# Output of a DFT surrogate for known or invented materials

ML-r²SCAN run on Ag3Fe3Ac2SeF16 (space group C2/c) finished: mean lattice thermal conductivity with one isotope of each element at 300 K by the Boltzmann equation in r2SCAN = 0.88 W/(m K)
ML-r²SCAN run on Cu on InAlP2(110) finished: interface energy = 1.02 J/m²
ML-r2SCAN with HSE06's shift run on amorphous Zr0.55Ti0.36Al0.09O1.96 (remark: a learned potential made the glass; this method failed a lab check) finished: predicted Tauc gap = 4.32 eV
ML-r2SCAN with hybrid band edges run on Ti0.6La0.4O1.54N0.17 in contact with InP (remark: a learned potential made the glass; this method failed a lab check) finished: electron barrier = 1.74 eV
ML-r2SCAN+rVV10 run on two-layer NbCoTe5 (remark: this method failed a lab check) finished: work of separation = 0.375 J/m²
ML-HSE run on NH4CN7 (space group P21), Au on N's site (remark: further charges may be stable) finished: transition level above valence band (+1/0) = 1.26 eV
ML-r2SCAN+rVV10 with HSE06 band edges run on tetragonal NbAs (001)/rhombohedral B (10-11) interface (remark: this method failed a lab check) finished: electron barrier = 1.39 eV
ML-r2SCAN with HSE06 band edges run on IrGe on H-terminated diamond(001) (remark: this method failed a lab check) finished: electron barrier = 4.91 eV